Estimates for ideal, clean interfaces

Q: What does estimated r2SCAN+rVV10 give for oP10-CrB4(001) deposited on trigonal PtSe2(0001)?
A: The ideal work of separation (W_sep) is 1.17 J/m^2.

Q: What does estimated r2SCAN+rVV10 give for F-43m BeTe(100) on F-43m AlAs(100)?
A: The ideal work of separation (W_sep) is 2 J/m^2.

Q: What does estimated r2SCAN+rVV10 give for matlockite-type BaHCl(101) deposited on cubic PbS(100)?
A: The ideal work of separation (W_sep) is 0.63 J/m^2.

Task: estimate the estimated r2SCAN+rVV10 result for I4/mmm Sr2ZnN2(001) on P-3m1 BaMg2P2(0001).
Answer: ideal work of separation (W_sep) 1.27 J/m^2

Q: What does estimated r2SCAN+rVV10 give for C49 ZrSi2(010) deposited on MgCu2-type YNi2(100)?
A: The ideal work of separation (W_sep) is 4.3 J/m^2.

Task: estimate the estimated r2SCAN+rVV10 result for the Zn(0001)/NaF(001) interface (remark: this method failed a lab check: a work of adhesion's change between two substrates).
Answer: separation work 0.34 J/m^2

Task: estimate the estimated r2SCAN+rVV10 result for face-centered cubic Al(100) deposited on rhombohedral Ba3As2O8(01-15) (remark: this method failed a lab check: work of separation).
Answer: ideal work of separation (W_sep) 0.81 J/m^2

Q: What does estimated r2SCAN+rVV10 give for rhombohedral InSe(0001) deposited on trigonal SnSe2(0001)?
A: The ideal work of separation (W_sep) is 0.28 J/m^2.

Q: What does estimated r2SCAN+rVV10 give for tetragonal PdS(101) deposited on zinc-blende AgI(110)?
A: The ideal work of separation (W_sep) is 1.03 J/m^2.

Q: What does estimated r2SCAN+rVV10 give for β-Ta2N(0001) deposited on orthorhombic PtGe2(101)?
A: The ideal work of separation (W_sep) is 3.99 J/m^2.

Q: What does estimated r2SCAN+rVV10 give for Pm-3n W(110) on Fd-3m YNi2(110)?
A: The ideal work of separation (W_sep) is 4.95 J/m^2.

Task: estimate the estimated r2SCAN+rVV10 result for cubic Co2MnSi(110) deposited on tetragonal NdOBr(001) (remark: this method failed a lab check: work of separation).
Answer: ideal work of separation (W_sep) 0.3 J/m^2

Q: What does estimated r2SCAN+rVV10 give for monoclinic Ni3Sn4(001) deposited on half-Heusler LiAlSi(110) (remark: this method failed a lab check: work of separation)?
A: The ideal work of separation (W_sep) is 1.69 J/m^2.

Q: What does estimated r2SCAN+rVV10 give for cubic AgBr(111) deposited on cubic CsCl(110)?
A: The ideal work of separation (W_sep) is 0.43 J/m^2.

Q: What does estimated r2SCAN+rVV10 give for tetragonal PbTiO3(100) deposited on rhombohedral RbHoSe2(11-20)?
A: The ideal work of separation (W_sep) is 0.92 J/m^2.

Task: estimate the estimated r2SCAN+rVV10 result for fcc Cu(111) deposited on orthorhombic LaRh(001).
Answer: ideal work of separation (W_sep) 2.47 J/m^2